ML-r²SCAN predicts that CaCuPd (Pc) has a bare plasma frequency ωpl of 3.72 eV.

ML-HSE06+D3 predicts that MgGaPS (R3m) has an εs of 8.6.

ML-r²SCAN predicts that Cu₈InZn₂ (Immm) has a bare plasma frequency ωpl of 7.47 eV.

an ML model of the study of adsorption in HSE06 (starting from r2SCAN's structures) gives the (110) face of LaRh₃GeB (Cmcm) a HSE06 adsorption energy of H of -0.70 eV.

ML-r2SCAN+rVV10 predicts that Nd₂MgSe₄ (Fd-3m) (remark: without LO-TO splitting) has a highest optical phonon frequency at Γ of 254 cm^-1.

ML-r²SCAN gives amorphous Fe47Y39Zr14 oxide (remark: a learned potential made the glass) a static relative permittivity of 18.5.

ML-r2SCAN+rVV10 predicts that Na2(HAsO3F)2·5H2O (C2/c) has an electron effective mass m* of 0.62 m₀.

ML-r²SCAN predicts that the neutral point defect Va_W in TiVW₄ (P4/mmm) (W-rich) has a defect formation enthalpy ΔHf of 3.65 eV.